# Predictions of a model fitted to DFT for materials that may not exist (not calculations)

Calculations on Li3V5O10 (P-3m1) with ML-r2SCAN+U yield an estimated VBM–CBM gap of 0.43 eV.

Calculations on Ti3PdPt2In2Al (Amm2) with ML-r²SCAN yield an estimated VBM–CBM gap of 0.00 eV.

Calculations on Sc6Bi3S2Pd (C2/m) with ML-r²SCAN yield an estimated VBM–CBM gap of 0.00 eV.

Calculations on Fe8In4Ce4As7PO8 (#6) with ML-r²SCAN yield an estimated VBM–CBM gap of 0.00 eV.